Calculated results with some random noise added

According to approximate HSE06, a nitrogen–nitrogen defect pair (N_{O}–N_{O}) in monoclinic HfO2 (P2_1/c) has a triple donor level (3+/2+) above Ev of 1.88 eV.
At the approximate HSE06 level, P on C's site next to a vacancy of C in 4H-SiC (P63mc) shows a triple donor level (3+/2+) above Ev of 0.88 eV.
At the approximate HSE06 level, N on O's site next to Zn on Ga's site in InGaZnO4 (P2/m) (an ordered alloy) (remark: the host may rearrange around N_O–Zn_Ga(+2)) shows a transition level (2+/-) above Ev of 1.28 eV.
According to approximate HSE06, a lithium–zinc defect pair (Li_{i}–Zn_{Ga}) in monoclinic Ga2O3 has a donor level (+/0) above Ev of 0.52 eV.
At the approximate HSE06 level, a calcium–aluminum defect pair (Ca_{Ga}–Al_{Ga}) in GaN shows a donor level (+/0) above Ev of 0.05 eV.
At the approximate HSE06 level, Sc on Zr's site next to a vacancy of O in monoclinic ZrO2 (P21/c) shows an acceptor level (0/-) above Ev of 4.5 eV.
According to approximate HSE06, a hydrogen–hafnium defect pair (H_{i}–Hf_{Al}) in theta-Al2O3 has an acceptor level (0/-) above Ev of 5.82 eV.
At the approximate HSE06 level, Na on Ca's site next to O on F's site in CaF2 (Fm-3m) (remark: the host may rearrange around Na_Ca–O_F(+1)) shows a double donor level (2+/+) above Ev of 0.52 eV.
According to approximate HSE06, a scandium–lanthanum defect pair (Sc_{Hf}–La_{Hf}) in ordered Hf0.5Zr0.5O2 (Pc) (an ordered alloy) (remark: the host may rearrange around La_Hf–Sc_Hf(0)) has a transition level (0/2-) above Ev of 1.29 eV.
According to approximate HSE06, a lithium–gallium defect pair (Li_{Al}–Ga_{Al}) in AlN has a double acceptor level (-/2-) above Ev of 1.91 eV.
At the approximate HSE06 level, a copper–beryllium defect pair (Cu_{Ga}–Be_{Ga}) in GaAs shows a triple acceptor level (2-/3-) above Ev of 0.55 eV.
At the approximate HSE06 level, an oxygen–germanium defect pair (O_{i}–Ge_{Y}) in bixbyite Y2O3 (remark: the host may rearrange around Ge_Y–O_i(+3)) shows a triple donor level (3+/2+) above Ev of 0.64 eV.
At the approximate HSE06 level, Zn on In's site next to Zn on In's site in bixbyite In2O3 (Ia-3) (remark: the host may rearrange around Zn_In–Zn_In(+1)) shows a donor level (+/0) above Ev of 0.66 eV.
At the approximate HSE06 level, a vacancy–silver defect pair (V_{Zn}–Ag_{Zn}) in zinc blende ZnS (remark: the host may rearrange around Ag_Zn–v_Zn(0); Ag_Zn–v_Zn can rearrange into a lower defect) shows an acceptor level (0/-) above Ev of 0.53 eV.
At the approximate HSE06 level, a hydrogen–vacancy defect pair (H_{i}–V_{Ge}) in tetragonal GeO2 (remark: the host may rearrange around v_Ge–H_i(+1); the host may rearrange around v_Ge–H_i(0); v_Ge–H_i can rearrange into a lower defect) shows a donor level (+/0) above Ev of 1.4 eV.
At the approximate HSE06 level, a zirconium–carbon defect pair (Zr_{Si}–C_{Si}) in α-quartz SiO2 (P3_221) shows a donor level (+/0) above Ev of 1.47 eV.